ML-r2SCAN+rVV10 predicts that non-crystalline hafnium titanium barium oxide (Ti/(Hf+Ti+Ba) = 0.21, Ba/(Hf+Ti+Ba) = 0.07) (remark: a learned potential made the glass) has a density (d) of 8.0 g/cm^3.

ML-r2SCAN+rVV10 gives amorphous Si67Y33 oxynitride with 60% N (remark: a learned potential made the glass) a density (d) of 3.8 g/cm^3.

ML-r2SCAN+rVV10 predicts that non-crystalline B-Sc-O (cation ratio B:Sc = 74:26) (remark: a learned potential made the glass) has a density (d) of 2.5 g/cm^3.

ML-r2SCAN+rVV10 gives non-crystalline tantalum silicon hafnium oxide (Si/(Ta+Si+Hf) = 0.25, Hf/(Ta+Si+Hf) = 0.14) (remark: a learned potential made the glass) a density (d) of 6.4 g/cm^3.

ML-r2SCAN+rVV10 gives non-crystalline hafnium yttrium oxide (Y/(Hf+Y) = 0.37) (remark: a learned potential made the glass) a density (d) of 8.0 g/cm^3.

ML-r2SCAN+rVV10 gives non-crystalline zinc germanium tungsten zirconium oxide (Ge/(Zn+Ge+W+Zr) = 0.21, W/(Zn+Ge+W+Zr) = 0.15, Zr/(Zn+Ge+W+Zr) = 0.05) (remark: a learned potential made the glass) a density (d) of 5.6 g/cm^3.

ML-r2SCAN+rVV10 predicts that non-crystalline Te-Ge-As (31 at.% Ge and 16 at.% As, balance Te) (remark: a learned potential made the glass) has a density (d) of 5.3 g/cm^3.

ML-DFT-r2SCAN predicts that a-Mo-Cu-Hf (23 at.% Cu and 9 at.% Hf, balance Mo) (remark: a learned potential made the glass) has a density (d) of 10.3 g/cm^3.

ML-r2SCAN+rVV10 predicts that non-crystalline titanium hafnium boron oxide (Hf/(Ti+Hf+B) = 0.27, B/(Ti+Hf+B) = 0.05) (remark: a learned potential made the glass) has a density (d) of 5.5 g/cm^3.

ML-r2SCAN+rVV10 gives non-crystalline barium tantalum silicon lanthanum oxide (Ta/(Ba+Ta+Si+La) = 0.35, Si/(Ba+Ta+Si+La) = 0.07, La/(Ba+Ta+Si+La) = 0.06) (remark: a learned potential made the glass) a density (d) of 6.2 g/cm^3.

ML-r2SCAN+rVV10 gives non-crystalline Te-B-Se (40 at.% B and 5 at.% Se, balance Te) (remark: a learned potential made the glass) a density (d) of 4.8 g/cm^3.

ML-r2SCAN+rVV10 gives non-crystalline Se-La-In (8 at.% La and 7 at.% In, balance Se) (remark: a learned potential made the glass) a density (d) of 4.7 g/cm^3.